Output of a DFT surrogate for real and hypothetical materials (not calculations).

We ran ML-HSE06 on Tl5Lu3O12 in Ia-3d and found that its electronic permittivity is 4.91.
When Zr6PaGdO16 in I-4m2 is calculated with ML-r²SCAN (remark: without LO-TO splitting), the highest zone-center phonon is 723 cm⁻¹.
When MgRa5O6 in C2/m is calculated with ML-r²SCAN, the mean lattice thermal conductivity with one isotope of each element at 300 K by the Boltzmann equation in r2SCAN is 1.02 W/(m K).
We ran ML-r²SCAN on AlNi2 in R3m and found that its shear modulus is 75 GPa.
When TcCCl7(100) surface in Cc is calculated with ML-r²SCAN, the surface energy is 0.03 J/m².
We ran ML-r2SCAN+rVV10 on a-Zn-In-Ta-O (cation ratio Zn:In:Ta = 48:48:4) (remark: a learned potential made the glass) and found that its Young's modulus is 102 GPa.
We ran ML-r²SCAN on AlSc4Y7N12 in Cm and found that its electron effective mass is 0.36 electron masses.
When Ca3MgCd4Ga4Te14 in I4mm is calculated with ML-r2SCAN and r2SCAN+rVV10, the static dielectric constant is 11.9.
When P63/mmc Ho(0001) on F-43m ScPdSb(100) is calculated with ML-r2SCAN+rVV10 with HSE06 band edges (remark: this method failed a lab check; 4f levels left out), the electron barrier is 0.40 eV.
When a bilayer of Mg2In2Te5 is calculated with ML-r2SCAN+rVV10 (remark: this method failed a lab check), the work of separation is 0.244 J/m².
We ran ML-r2SCAN+rVV10 on a-Hf-Al-Si-O (cation ratio Hf:Al:Si = 60:38:2) (remark: a learned potential made the glass) and found that its Young's modulus is 153 GPa.
We ran ML-r²SCAN on the (105) surface of ScPd2 in I41/amd and found that its adsorption energy of H by r2SCAN is -0.64 eV.
When Sn10Mn9Hf5O48 in Cc is calculated with ML-r2SCAN+U, the hole mass is 6.9 m_e.
We ran ML-r2SCAN+rVV10 with HSE06 band edges on cubic ZnSe2(110) on trigonal Pr2O3(01-11) (remark: 4f levels left out) and found that its valence offset (film less substrate) is 1.61 eV.
We ran an ML model of a dielectric-dependent hybrid + SOC on PbZr0.25Sn0.75O3/La0.5Bi0.5InO3 on SrHfO3(001) (remark: this method failed a lab check) and found that its electron barrier from the first layer into the second is 0.67 eV.
When AlGd3O6(110) surface in Cmc21 (from the bulk band edges) is calculated with ML-r²SCAN, the ionization energy is 5.27 eV.